# Estimates from a network trained on simulations for known or invented materials

We ran ML-r2SCAN + SOC on Ag2SnTe2Se (Cmc21) and found that its valence-band spin splitting is 60.3 meV. We ran ML-r2SCAN + SOC on BaAtF (P4/nmm) and found that its valence-band spin splitting is 0.0 meV. We ran ML-r2SCAN + SOC on Rb2ZrPoS2 (Cmcm) and found that its valence-band spin splitting is 0.0 meV. When Ga2Se2BrF (Cm) is calculated with ML-r2SCAN + SOC, the valence-band spin splitting is 1.4 meV. We ran ML-r2SCAN + SOC on Fr2SrLiAlH8 (P-1) and found that its valence-band spin splitting is 0.0 meV. We ran ML-r2SCAN + SOC on RbNaTiO3 (Cmcm) and found that its valence-band spin splitting is 0.0 meV. When Cs2Bi(CO3)(PO4) (Pm) is calculated with ML-r2SCAN + SOC, the valence-band spin splitting is 1.4 meV. When YAl2BiO6 (C2/c) is calculated with ML-r2SCAN + SOC, the valence-band spin splitting is 0.0 meV. We ran ML-r2SCAN + SOC on BiNbO4 (P21/c) and found that its valence-band spin splitting is 0.0 meV. When K2PaNpO6 (Fm-3m) is calculated with ML-r2SCAN + SOC, the valence-band spin splitting is 0.0 meV. When Ca2ZnP2 (P21/c) is calculated with ML-r2SCAN + SOC, the valence-band spin splitting is 0.0 meV. When Ta2Bi2As2O13 (P-421m) is calculated with ML-r2SCAN + SOC, the valence-band spin splitting is 0.1 meV. We ran ML-r2SCAN + SOC on Ac4BrCl3O20 (P21) and found that its valence-band spin splitting is 1.9 meV. When BaRaSi2Ge2N4O4 (P-1) is calculated with ML-r2SCAN + SOC, the valence-band spin splitting is 0.0 meV. We ran ML-r2SCAN + SOC on K3SbO4 (Pnma) and found that its valence-band spin splitting is 0.0 meV. When Ac2CrO6 (Immm) is calculated with ML-r2SCAN + SOC, the valence-band spin splitting is 0.0 meV. We ran ML-r2SCAN + SOC on RbGaBi2I2O4 (P-1) and found that its valence-band spin splitting is 0.0 meV. We ran ML-r2SCAN + SOC on K2MgPb (Cmcm) and found that its valence-band spin splitting is 0.0 meV. When K2AgInP2 (Ibam) is calculated with ML-r2SCAN + SOC, the valence-band spin splitting is 0.0 meV. When Ba3Si3Ag6Ge2O16 (Pmn21) is calculated with ML-r2SCAN + SOC, the valence-band spin splitting is 0.0 meV. We ran ML-r2SCAN + SOC on Sr4Hf3SnW3O20 (P-31c) and found that its valence-band spin splitting is 0.0 meV. When Li6GaBN4 (C2) is calculated with ML-r2SCAN + SOC, the valence-band spin splitting is 0.1 meV. When RbVOBr4 (C2/m) is calculated with ML-r2SCAN + SOC, the valence-band spin splitting is 0.0 meV. We ran ML-r2SCAN + SOC on SF6 (Pnma) and found that its valence-band spin splitting is 0.0 meV.